Output of a DFT surrogate for materials that may not exist (not first-principles results):

NaTl3Se4 [P4/mcc] was studied in an ML model of an optimally tuned hybrid with spin-orbit coupling, where its estimated energy gap equals 1.03 eV.
Within ML-HSE06, SrZn15S16 [P3m1] is found to have an estimated energy gap of 3.12 eV.
Within ML-HSE06, H<sub>10</sub>O<sub>4</sub>P<sub>13</sub>S<sub>2</sub> [P2<sub>1</sub>/m] is found to have an estimated energy gap of 2.58 eV.
LiO<sub>2</sub>Y [Pnma] was studied in ML-DD-RSH-CAM with spin-orbit coupling, where its estimated energy gap equals 8.00 eV.
Zr3WN6 [Cmc21] was studied in ML-G0W0 with spin-orbit coupling, where its estimated energy gap equals 2.61 eV.
O<sub>15</sub>SbV<sub>5</sub> [P2<sub>1</sub>/m] was studied in ML-HSE06, where its estimated energy gap equals 2.67 eV.
INSrZn [R3m] was studied in ML-DD-RSH-CAM with spin-orbit coupling, where its estimated energy gap equals 3.63 eV.
CsHSi [P2<sub>1</sub>/m] was studied in ML-HSE06, where its estimated energy gap equals 1.22 eV.